Estimates, from a fitted model

For each compound: ML-estimated band gap [eV]; ML-estimated highest zone-centre phonon frequency [cm⁻¹]; ML-estimated characteristic Debye temperature [kelvins]; ML-estimated volume per atom [Å³]; ML-estimated optical dielectric constant
Pr8Mo4O17 1.2, 640, 377, 14.38, 5.0
Al0.33B0.67Sb 1.2, 600, 381, 21.1, 11
BaSbAgSe3 1.6, 210, 177, 28.3, 8
LiPbIO4 3.4, 760, 220, 15.90, 4.1
CsLaHgS3 3.2, 320, 168, 29.8, 5.0
RhSb1.95In0.05 0.58, 240, 301, 21.6, 29
MgCd5O6 (Fm-3m) 2.7, 420, 375, 12.51, 4.8
AgSe 0.8, 200, 152, 22.7, 11
RbAl(WO4)2 4.8, 1000, 297, 16.86, 3.0
Nb2Ni(SrO3)3 3.3, 840, 471, 12.63, 4.5
Cr2Ge4Te6Se 0.38, 230, 223, 25.1, 26
Ca2CeGe3PbO11 3.3, 860, 397, 13.80, 3.7
RbHfAgS3 2.0, 330, 205, 23.8, 5.9
Al0.53Ga0.47As (F-43m) 2.0, 370, 361, 22.7, 9
Sn2PClS4 2.4, 560, 200, 25.0, 6.9
CaMgZr3Te8 0.56, 240, 201, 29.7, 11
Ca(PO2)2 (P4_2/mbc, No. 135) 5.6, 1100, 398, 14.13, 2.9
KPrGeS4 3.2, 420, 223, 26.0, 4.9
BaZnSe2O6 4.7, 840, 264, 16.35, 3.1
LiSbF1.5H4.5 4.1, 2400, 224, 12.86, 3.3
Zr0.4Ti0.6S2 1.0, 360, 302, 20.5, 12
SnH5CI2.13Br0.87N2 (Amm2, No. 38) 1.7, 2900, 146, 20.1, 3.9
Cd4Ge0.06Si0.94S6 2.8, 520, 233, 22.9, 5.5
Cu1.97Zn0.98Pb0.0036Ge0.0864Si0.93Se4 2.1, 420, 270, 21.3, 7.4
K2SrNb2O7 3.4, 810, 446, 14.48, 4.1